Surrogate-model predictions:

| Crystal | Symmetry | Theory | Interband ε2 (1.5 eV) |
|---|---|---|---|
| Y3CoPd | Pmmn | ML-DFT-r2SCAN | 24.8 |
| LaGa<sub>3</sub>Fe<sub>12</sub>Ru | C2/m | ML-DFT-r2SCAN | 27.8 |
| Ba<sub>3</sub>V<sub>4</sub>Ag<sub>3</sub> | Pmma | ML-DFT-r2SCAN | 19.0 |
| Cu2Ni12P7 | P-6 | ML-DFT-r2SCAN | 21.0 |
| CaCo<sub>2</sub>Te<sub>12</sub>Pt<sub>3</sub> | Imm2 | ML-r²SCAN+rVV10 | 24.2 |
| Ca<sub>2</sub>AgSn<sub>2</sub> | C2/m | ML-r²SCAN+rVV10 | 14.8 |
| VAg2Ge6 | C2/m | ML-r²SCAN+rVV10 | 28.4 |
| AgAu<sub>2</sub>Zn<sub>3</sub> | C2/m | ML-DFT-r2SCAN | 14.6 |
| PuS<sub>2</sub> | P4/nmm | ML-r²SCAN+rVV10 | 8.0 |
| CaSc<sub>2</sub>SnBi<sub>8</sub> | P1 | ML-r²SCAN+rVV10 | 36.2 |
| LaMgGa3 | Cmcm | ML-DFT-r2SCAN | 21.5 |
| Mo<sub>2</sub>PdRh<sub>17</sub> | Pmma | ML-DFT-r2SCAN | 59.1 |
| Ca<sub>3</sub>SeGe<sub>3</sub> | C2/m | ML-DFT-r2SCAN | 8.6 |
| BaLaGaNi<sub>2</sub>Bi<sub>4</sub> | P-3m1 | ML-DFT-r2SCAN | 20.8 |
| Zr<sub>8</sub>Y | C2/m | ML-DFT-r2SCAN | 27.7 |
| Mg<sub>2</sub>Au<sub>2</sub>Pd | P2/m | ML-DFT-r2SCAN | 14.9 |
| YGa<sub>4</sub>Ge | Cmmm | ML-DFT-r2SCAN | 47.4 |
| Ta<sub>2</sub>CrTe<sub>3</sub>F<sub>3</sub> | P2/c | ML-r²SCAN+rVV10 | 6.2 |
| Ca2Ir3Ga2 | Cmcm | ML-DFT-r2SCAN | 22.8 |
| Sc2AlInIr2Pd2 | C2/m | ML-DFT-r2SCAN | 18.2 |
| Sc<sub>5</sub>Ir<sub>4</sub>Sb | P4/mmm | ML-DFT-r2SCAN | 29.7 |
| Ba5SrZn9Ga2 | Amm2 | ML-DFT-r2SCAN | 18.9 |
| ZrVZnPtN | P4/mmm | ML-DFT-r2SCAN | 25.6 |
| Ta<sub>13</sub>ReB<sub>22</sub>W<sub>4</sub> | I4mm | ML-DFT-r2SCAN | 30.8 |
| Ti<sub>5</sub>In<sub>2</sub>Si<sub>2</sub> | Cmce | ML-DFT-r2SCAN | 23.9 |
| Ca<sub>3</sub>PtGe<sub>3</sub> | C2/m | ML-DFT-r2SCAN | 10.9 |
| Li<sub>5</sub>Mn<sub>2</sub>Ag<sub>8</sub>Pd<sub>35</sub>Au<sub>14</sub> | P4/m | ML-DFT-r2SCAN | 21.9 |
| BaTiNi<sub>4</sub> | F-43m | ML-DFT-r2SCAN | 32.4 |
| Sc2PtGa3 | P3m1 | ML-DFT-r2SCAN | 22.8 |
| Sc<sub>10</sub>As<sub>2</sub>Se<sub>7</sub>S | P3m1 | ML-DFT-r2SCAN | 5.89 |
| BaMg<sub>2</sub>Cu<sub>10</sub>SnAs<sub>7</sub> | Pmmm | ML-DFT-r2SCAN | 15.4 |
| SrPdAgSi<sub>2</sub> | I-4m2 | ML-DFT-r2SCAN | 12.5 |